Estimates for ideal, clean interfaces

cubic HfRu (100)/cubic LuMg (100) interface by ML-r2SCAN+rVV10 => work of separation W_sep 4.37 J m⁻²
trigonal Ta2C (01-11)/cubic Al (111) interface by ML-r2SCAN+rVV10 => work of separation W_sep 3.04 J m⁻²
orthorhombic IrSi (011)/rhombohedral RbErS2 (0001) interface by ML-r2SCAN+rVV10 (remark: this method failed a lab check: work of separation) => work of separation W_sep 0.34 J m⁻²
rhombohedral Zr3O (0001)/cubic Cs2GeF6 (111) interface by ML-r2SCAN+rVV10 (remark: this method failed a lab check: work of separation) => work of separation W_sep 0.55 J m⁻²
cubic VTc (111)/orthorhombic V2B3 (010) interface by ML-r2SCAN+rVV10 => work of separation W_sep 5.14 J m⁻²
AlF3 (10−10)/Sc (0001) interface by ML-r2SCAN+rVV10 (remark: this method failed a lab check: a work of adhesion's change between two substrates) => work of separation W_sep 1.87 J m⁻²
cubic CoGa (111)/cubic InP (111)A interface by ML-r2SCAN+rVV10 (remark: this method failed a lab check: work of separation) => work of separation W_sep 2.94 J m⁻²
tetragonal TaRu (101)/cubic MgSc2S4 (110) interface by ML-r2SCAN+rVV10 (remark: this method failed a lab check: work of separation) => work of separation W_sep 1.71 J m⁻²